Estimates, from a fitted model

Columns: ML-estimated band gap [eV]; ML-estimated enthalpy of formation [eV/at.]; ML-estimated volume per atom [Å³]
Li6DyAsS6Br2 2.64 -1.38 20.5
Cs0.6Rb0.4Pb2Br5 3.47 -1.25 33.4
Si2Os 0.94 -0.39 13.99
In8S0.58Te14.42 0.98 -0.35 33.9
Ti0.95P0.05O2 3.26 -3.24 11.01
LiSn2N3 2.04 -0.25 12.83
Pd0.92Pt0.08Se2 0.55 -0.29 20.8
LiSmO2 5.35 -3.16 12.99
Y3AlFeSe7 1.18 -1.60 23.3
InBiCu2Se6 0.88 -0.34 24.5
LuC3N5 4.35 -0.37 14.54
LuGa3B4O12 6.13 -2.70 9.40
V6Ga2NiS8 0.09 -1.01 16.15
Sr2Gd2Sb4O15 3.83 -2.50 13.53
KLaSnS4 2.73 -1.48 27.7
La2NdBiO6 (P21/c) 2.82 -3.06 16.33
LuSc(GaO3)2 4.81 -3.10 11.67
Cs2NbAgO4 (Fddd) 3.58 -2.04 22.4
Cs0.94Rb0.06Cl 8.03 -2.30 36.0
Zr0.96Hf0.04S0.97Se1.03 1.34 -1.65 23.9
Cs3Al2P9Pd3O30 2.49 -2.39 15.00
In32Rh6S21 1.31 -0.57 22.4
Ba6Al2GeS11 3.14 -1.96 26.5
K3Ga3Si7Se20 2.79 -0.81 26.5
Tl2Te0.95Se0.05S3 1.60 -0.22 27.6
Sr2LaRuO6 1.43 -2.69 14.34
Li0.99Co0.01Cu3TiO4 2.14 -1.72 11.33
EuIn2O4 2.22 -2.38 13.59
Ga2CuS3.48Te0.02 2.37 -0.82 19.82
Y0.48H5.52C6 4.29 -0.03 10.16
CsSrSbS4 2.63 -1.20 30.4
InV4O8 0.56 -2.45 10.54